# Values estimated by a neural network for materials that may not exist (not calculations)

ML-r²SCAN run on rhombohedral SmWN3 (space group R3c, rhombohedral), (11-20) facet finished: γ_surf = 1.52 J/m^2
ML-r²SCAN run on a-SiO2 with a Sr3V overlayer (remark: a learned potential made the glass) finished: work of separation with slabs frozen at the interface geometry = 3.03 J/m^2
ML-r²SCAN run on triclinic Ba3Se4O11 (space group P-1, triclinic) finished: effective mass of holes = 11.3 m₀
ML-r²SCAN run on amorphous Mo66Mg19Al15 oxynitride with 58% N (remark: a learned potential made the glass) finished: ε_s = 19.6
ML-r²SCAN run on orthorhombic In2Pt3Zn5 (space group Ibam, orthorhombic) finished: formation enthalpy = -0.44 eV atom⁻¹
ML-HSE06 run on tetragonal Ta2Os4AuSn (space group I41/amd, tetragonal) finished: formation enthalpy = -0.12 eV atom⁻¹
ML-r²SCAN run on AuSn–AlGaAs2(001) interface finished: interfacial energy γ = 0.70 J/m^2
ML-r2SCAN+rVV10 with HSE06 band edges run on C15 YRh2(110)/rhombohedral LiCoO2(0001) (remark: this method failed a lab check) finished: Schottky barrier to the conduction band = 1.04 eV
ML-r2SCAN with HSE06 band edges run on Ag–β-Ga2O3(100) interface (remark: this method failed a lab check) finished: Schottky barrier to the conduction band = 0.48 eV
ML-LDA run on orthorhombic Ba3BN3 (space group P212121, orthorhombic) finished: shear modulus = 16.8 GPa
ML-r²SCAN run on rhombohedral Re2Nb (space group R3m, rhombohedral) finished: predicted band gap E_g = 0.00 eV
an ML model of a dielectric-dependent hybrid+SOC run on LaGa0.25Al0.75O3/KSb0.25Nb0.75O3 on a (001) SrHf0.25Sn0.75O3 substrate (remark: this method failed a lab check) finished: conduction band offset E_c(KNb0.75Sb0.25O3) − E_c(LaAl0.75Ga0.25O3) = -2.54 eV
an ML model of a dielectric-dependent hybrid+SOC run on β-AlGaO3/β-Ga1.75In0.25O3 on a (−201) β-Al0.25Ga1.75O3 substrate (remark: this method failed a lab check) finished: valence band offset E_v(β-AlGaO3) − E_v(β-In0.25Ga1.75O3) = -0.33 eV
ML-r2SCAN with HSE06 band edges run on monoclinic LaB4Sb2C2O16 (space group P21/c, monoclinic), antisite antimony on the boron sublattice (Sb_B) (remark: further charges may be stable) finished: (0/1−) charge transition level above the VBM = 2.94 eV
ML-r2SCAN with HSE06 band edges run on TiIr–Si(001) interface (remark: this method failed a lab check) finished: Schottky barrier to the conduction band = 0.39 eV
ML-r2SCAN+rVV10 run on rhombohedral Na4Ce3YS8 (space group R-3m, rhombohedral), (01-12) facet, from the bulk band edges finished: ionization energy = 3.50 eV
ML-r2SCAN+U run on tetragonal Ba3CoO5 (space group I4/mcm, tetragonal) finished: shear modulus = 38.3 GPa
ML-r²SCAN run on orthorhombic Al4As3Se (space group Cmmm, orthorhombic), neutral vacant selenium site (Va_Se), Se-rich growth conditions finished: formation energy = 2.94 eV
ML-r²SCAN run on hexagonal Nd3UO6Cl3 (space group P63/m, hexagonal) finished: clamped-ion dielectric permittivity ε(∞) = 4.70
ML-r2SCAN+rVV10 run on amorphous Ga54In31Zn15 oxide (remark: a learned potential made the glass) finished: Young's modulus = 109 GPa
ML-HSE06 run on hexagonal gallium nitride (space group P63mc, hexagonal), substitutional copper on the gallium site (Cu_Ga) (remark: further charges may be stable) finished: (0/1−) charge transition level above the VBM = 1.28 eV
ML-r²SCAN run on amorphous Al56Si37Ti7 oxide (remark: a learned potential made the glass) finished: predicted energy gap including band tails = 3.21 eV
ML-r²SCAN run on CsGaH4 (space group Pnma), neutral Ga vacancy, Ga-rich finished: formation energy = 2.13 eV
ML-r²SCAN run on tetragonal Ba2MnPd4Bi3 (space group P-4m2, tetragonal) finished: predicted band gap E_g = 0.00 eV
ML-r2SCAN+rVV10 run on orthorhombic CoAsS(100) on a cubic ZnS(110) substrate (remark: this method failed a lab check) finished: work per unit area to separate the interface into two free surfaces = 0.70 J/m^2
ML-r²SCAN run on triclinic Rb2Si4O9 (space group P-1, triclinic) finished: directionally averaged lattice thermal conductivity κ_l at 300 K for a monoisotopic composition (Peierls–Boltzmann equation, r2SCAN) = 1.36 W/m·K
ML-r²SCAN run on AlF3 (space group Pm-3m) finished: r2SCAN electronic dielectric constant = 1.88
ML-RPBE run on monoclinic Te3PdSb7 (space group P21/m, monoclinic), (100) facet finished: energy of sulfur adsorption with the revised Perdew–Burke–Ernzerhof (RPBE) functional = 0.32 eV
ML-r²SCAN run on Pd3Y on amorphous SiO2 (remark: a learned potential made the glass; this method failed a lab check) finished: eWF = 4.09 eV
ML-r2SCAN with hybrid band edges run on amorphous Ta0.8Si0.2O2.4 on InAs (remark: a learned potential made the glass; this method failed a lab check) finished: ΔE_c (Ta0.8Si0.2O2.4 relative to InAs) = 2.71 eV
ML-r²SCAN run on Rb2LaDyNb4O14 (space group Cc) finished: B_0 = 104 GPa
ML-r2SCAN with hybrid band edges run on amorphous Al0.5P0.5O1.45N0.36 on InP (remark: a learned potential made the glass; this method failed a lab check) finished: ΔE_c (Al0.5P0.5O1.45N0.36 relative to InP) = 4.04 eV